Compound  Symmetry  Case  Theory  Remark  Result
Hf(0001) contact to arsenene monolayer  -  -  ML-r²SCAN+rVV10 with HSE06 band edges  this method failed a lab check  electron barrier 1.07 eV
Bi2NiF8  C2/m  -  ML-r²SCAN+U+rVV10  -  bulk modulus 70 GPa
VPd$_{2}$/Si(110) contact, with interfacial Mg  -  -  ML-r²SCAN with HSE06 band edges  this method failed a lab check  electron barrier 0.58 eV
interface of SrSnO$_{3}$ with BaZrO$_{3}$, pseudomorphic on SrZr$_{0.25}$Hf$_{0.75}$O$_{3}$(001)  -  -  an ML model of a dielectric-dependent hybrid + spin-orbit coupling  this method failed a lab check  electron barrier from the first layer into the second 1.46 eV
triclinic CuRb$_{3}$S$_{4}$Y$_{2}$  P1, #1  -  ML-r²SCANh  -  estimated band gap 1.63 eV
glassy 61.3B$_{2}$O$_{3}$-18.9La$_{2}$O$_{3}$-19.8MgO (mol%)  -  -  ML-r²SCAN+rVV10  a learned potential made the glass  Young's modulus 66 GPa
glassy La$_{0.28}$Si$_{0.28}$Y$_{0.24}$Hf$_{0.2}$O$_{1.223}$N$_{0.345}$  -  -  ML-r²SCAN with HSE06's shift  a learned potential made the glass; this method failed a lab check  estimated Tauc gap 4.16 eV
triclinic GeIn$_{14}$Mg$_{10}$S$_{33}$  P1, #1  carriers: holes  ML-HSE06 with spin-orbit coupling where it matters, averaged at 300 K, over all directions  -  mean hole mass in HSE06 2.82 mₑ